CoAsH₁₂C₆O₅ in P1̄, no. 2 was studied in ML-r2SCAN+U, where its εs equals 4.11.
Within ML-r²SCAN, Sr3MoN4 in Pmn21 is found to have an εs of 11.0.
Within ML-r2SCAN0, Sn₇Ir₃O₂₀ in Cmmm, no. 65 is found to have an εs of 11.9.
Within ML-r2SCAN+U, Tb₃AlCo₄Te₄O₂₄ in P2₁/m, no. 11 is found to have an εs of 13.8.
Within ML-r²SCAN, BaCu2O3 in C2/c is found to have an εs of 13.1.
Within ML-r2SCAN and r2SCAN+rVV10, HgTeS3 in P31 is found to have an εs of 18.3.
Within ML-PBEsol+U, La2MgIrO6 in P21/c is found to have an εs of 22.0.
Within ML-r2SCAN+U and HSE06, Sr₄ZrFe₄Ru₃O₂₄ in Pnnm, no. 58 is found to have an εs of 22.2.
Ba₂AuSb in Fm3̄m, no. 225 was studied in ML-r2SCAN and r2SCAN+rVV10, where its εs equals 27.0.
Within ML-r²SCAN, BaPbSi₂O₆ in P2₁, no. 4 is found to have an εs of 10.0.
SrCa2Te3 in P-3m1 was studied in ML-r2SCAN and r2SCAN+rVV10, where its εs equals 10.8.
Within ML-r2SCAN and r2SCAN+rVV10, WSF₄ in P2₁/c, no. 14 is found to have an εs of 4.68.
Within ML-r2SCAN and r2SCAN+rVV10, ordered K₂In₂.₅Ga₀.₅Sb₀.₅P₂.₅ in C2, no. 5 is found to have an εs of 14.1.
Within ML-r²SCAN, Li₃Dy₂BrO₅ in P6̄, no. 174 is found to have an εs of 15.7.
Within ML-r²SCAN, CeThO₅ in I4/mcm, no. 140 is found to have an εs of 28.2.
Ba2Ac2Hg2S7 in I-42d was studied in ML-r2SCANh, where its εs equals 19.5.
NaTiOF₃ in Ama2, no. 40 was studied in ML-r2SCANh, where its εs equals 11.5.
ordered Rb₃Er₂I₄.₅Br₄.₅ in R3̄c, no. 167 was studied in ML-r2SCAN and r2SCAN+rVV10, where its εs equals 6.6.
Within ML-r2SCAN and r2SCAN+rVV10, SnAs4Se7 in P-3m1 is found to have an εs of 204.
Within ML-HSEsol, cadmium germanium arsenide in I4̄2d, no. 122 is found to have an εs of 15.4.
K₂BaMnV₂O₈ in P3̄, no. 147 was studied in ML-r2SCAN+U and HSE06, where its εs equals 11.6.
Fe₇CoMo₄O₂₄ in P2₁/c, no. 14 was studied in ML-r²SCAN, where its εs equals 14.7.
Bi₂TiO₅ in Cmcm, no. 63 was studied in ML-r²SCAN, where its εs equals 44.8.
Na₃CuNi₂O₃ in P2₁/c, no. 14 was studied in ML-r²SCAN, where its εs equals 8.9.